Predictions of a model fitted to DFT for known or invented materials:

compound & space group & theory & states at the Fermi level [per eV per atom] \\
\hline
rhombohedral TiGa$_{12}$Si$_{6}$ & R-3 & ML-r²SCAN & 0.333 \\
Ca3Ag8Sn & R3m & ML-r²SCAN & 0.321 \\
orthorhombic La$_{4}$NiAg$_{3}$ & Pmm2 & ML-r²SCAN & 0.86 \\
orthorhombic Ca$_{3}$C$_{3}$Ga$_{8}$ & Immm & ML-r²SCAN & 0.237 \\
Ni6Au2Si & Amm2 & ML-r²SCAN & 0.85 \\
tetragonal CuFe$_{4}$Al$_{3}$ & P4/mmm & ML-r²SCAN & 0.498 \\
tetragonal Mg$_{2}$Pd$_{5}$Cu & P4/mmm & ML-r²SCAN & 0.480 \\
tetragonal CrCoRu$_{2}$ & P4/mmm & ML-r²SCAN & 0.94 \\